Co2As2O7(111) surface (space group C2/m, #12), from the bulk band edges by ML-r2SCAN+U → ionisation energy 7.21 eV
P42/nmc HfO2(101) on P2/c InNbO4(110) by ML-r2SCAN+rVV10 with HSE06 band edges → VBO (HfO2 relative to InNbO4) 0.29 eV
TiCo2 (space group Cmcm, #63) by ML-DFT (r2SCAN) → ρ(300 K) 25.5 μΩ-cm
Nd4LaMg5 (space group P4/mmm, #123) by ML-DFT (r2SCAN) → intraband plasma frequency 2.73 eV
Fd-3m HfMo2(111) on Fm-3m Ba2MgWO6(111) by ML-r2SCAN+rVV10 with HSE06 band edges (remark: this method failed a lab check) → n-type barrier height 0.31 eV
Sr0.5Pb0.5HfO3/LaScO3 interface on a (001) SrTiO3 substrate by an ML model of a dielectric-dependent hybrid+SOC (remark: this method failed a lab check) → CBO (LaScO3 relative to Sr0.5Pb0.5HfO3) 1.52 eV
Rb3HBrCl (space group P21/m) by ML-hybrid DFT (HSE06) → predicted bandgap energy 4.35 eV
C3H10Cl2N2O4 (space group P-1, #2) by ML-r2SCAN+rVV10 → rigidity modulus 7.5 GPa
ScAl3N4 (space group Cm), Si on Al's site, in the growth that favours it most by ML-r2SCAN with HSE06 band edges (remark: further charges may be stable) → ΔHf (EF = E_VBM + Eg/2) -0.65 eV
La(H2PO2)3 (space group P-1, #2) by ML-DFT (r2SCAN) → average LTC at 300 K excluding isotope scattering, from r2SCAN Boltzmann transport calculations 1.55 W/m-K
RbGd2CuSe4 (space group Cmcm, #63), absolute temperature 300 K by ML-DFT (r2SCAN) → lattice thermal conductivity κ_pure of isotopically pure material 2.15 W/m-K
CdSe/Zn0.375Cd0.25Mg0.375Se interface on a (001) InP substrate by ML-HSE06+SOC (remark: this method failed a lab check) → CBO (Zn0.375Cd0.25Mg0.375Se relative to CdSe) 0.72 eV
Fm-3m Rb2TeCl6(110) on P63mc ZnS(10-10) [4H polytype] by ML-r2SCAN+rVV10 with HSE06 band edges → VBO (Rb2TeCl6 relative to ZnS) -1.18 eV
amorphous Ta0.5Ti0.41Bi0.09Ox by ML-r2SCAN+rVV10 (remark: a learned potential made the glass) → mass density (ρ) 6.53 g/cm³
InAlAs (In content 37.5%)/InAsP (P content 31.25%) interface on a (001) InP substrate by ML-HSE06+SOC (remark: this method failed a lab check) → CBO (InAs0.6875P0.3125 relative to In0.375Al0.625As) -0.72 eV
amorphous Co–Ni–Ti (78 at.% Co, 12 at.% Ni and 10 at.% Ti) by ML-DFT (r2SCAN) (remark: a learned potential made the glass; the modulus is about 15% above a fully relaxed glass's) → elastic modulus (E) 153 GPa
amorphous Al–P (17 at.% Al and 83 at.% P) by ML-DFT (r2SCAN) (remark: a learned potential made the glass; the modulus is about 15% above a fully relaxed glass's) → elastic modulus (E) 62 GPa
PbSnTe2 (space group P4/mmm, #123), Zn at an interstitial site (Zn_i) by an ML model of the study of a defect (r2SCAN+rVV10, against HSE06's band edges) (remark: further charges may be stable) → ΔHf of the defect at EF = E_VBM + Eg/2 in its most favorable growth limit 1.64 eV
InP/MgSeTe (Te content 31.25%) interface on a (001) InP substrate by ML-HSE06+SOC (remark: this method failed a lab check) → VBO (InP relative to MgSe0.6875Te0.3125) 0.48 eV
Zn2AlO2N (space group Cmc21), Li on Zn's site by ML-hybrid DFT (HSE06) (remark: further charges may be stable) → acceptor level (0/1-) above Ev 1.31 eV
AlV3S6 (space group P63/mcm) by ML-DFT (r2SCAN) → rigidity modulus 65 GPa
Sc2Ge (space group P-62m, #189) by ML-r2SCAN+rVV10, quasi-harmonic to first order → r²SCAN orientation-averaged coefficient of linear thermal expansion at 300 K 11.0 10⁻⁶/K
YMgAgAu (space group F-43m, #216) by ML-DFT (r2SCAN) → intraband plasma frequency 6.03 eV
cuprite Cu2O(110) with a tetragonal AlInP2(112) [zincblende (110)] overlayer by ML-r2SCAN+rVV10 (remark: this method failed a lab check) → W_sep 1.49 J m-2
ScTl7InCuPd30 (space group C2), (111) surface by an ML model of the study of adsorption in HSE06+D4 (starting from r2SCAN's structures) → H adsorption energy (HSE06+D4) -0.86 eV
Sc2CeN2(01-18) surface (space group R-3m, #166) by ML-DFT (r2SCAN) → surface energy γ 1.16 J m-2
InAl2BO6 (space group Pnma, #62) by ML-DFT (r2SCAN) → E_form -2.76 eV/atom
Sr2LaSi9Ni6 (space group I4/mmm, #139) by ML-DFT (r2SCAN) → rigidity modulus 66 GPa
hexagonal Sr(10-11) on a tetragonal K2HgO2(001) substrate by ML-r2SCAN+rVV10 with HSE06 band edges (remark: this method failed a lab check) → n-type barrier height 0.74 eV
La5N4F (space group Immm) by ML-DFT (r2SCAN) → predicted bandgap energy 0.00 eV
Na2CuAlAs2 (space group Ibam, #72) by ML-HSEsol (remark: without LO-TO splitting) → maximum zone-center phonon frequency (no LO-TO splitting) 357 cm-1
Ac3Ge9Os2Ru(110) surface (space group P4mm, #99) by ML-DFT-PBEsol → WF 3.78 eV